A fitted model's guesses for known or invented materials:

With ML-DFT-r2SCAN, we obtain for ZnGaAg intermetallic [Pmmm] a predicted band gap of 0.00 eV. Calculations on PdAu2Bi4 [C2/m] with ML-DFT-r2SCAN yield a shear modulus of 18.5 GPa. Calculations on the point defect K(O) in C15H13ClN2O2S [P-1] with ML-r2SCAN+rVV10 with HSE06 band edges (remark: further charges may be stable) yield a transition level above valence band (0/-1) of 2.73 eV. Calculations on the titanium oxide TiO8 [I4/mmm] with ML-DFT-r2SCAN yield a phonon-limited resistivity at 300 K of 67 μΩ cm. Calculations on Cs2MgHF3 [Immm] with ML-DFT-r2SCAN (remark: without LO-TO splitting) yield a highest zone-center phonon of 848 cm⁻¹. Calculations on the mullite-type Bi2Al4O9 (001)/cubic SrTiO3 (100) heterojunction with ML-r2SCAN+rVV10 with HSE06 band edges yield a valence offset (film less substrate) of 0.12 eV. With ML-DFT-r2SCAN, we obtain for the strontium silver ruthenium fluoride SrAg2RuF8 [P2/m] a static dielectric constant of 8.1. With ML-HSE06 + SOC, we obtain for the CdSe/Si0.84375Ge0.15625 interface, strained to Si (001) (remark: this method failed a lab check) a hole barrier from the first layer into the second of -0.34 eV. Calculations on a-Mg0.54Si0.46O1.46 with an ML model of a learned potential yield a density of 2.66 g/cm³. Calculations on Zn4Si4Mo3 [P6/mmm] with ML-DFT-r2SCAN yield a formation energy of -0.11 eV per atom. With ML-HSE06 on a learned potential's paths, we obtain for O vacancy (V(O)) diffusion in tetragonal Mg2TiO4 (ion charge: -2, path: the easiest) a migration barrier of 0.76 eV. With ML-r2SCAN+rVV10, we obtain for the (010) surface of LiCaVO4 [Cmcm] an ionization energy of 7.54 eV.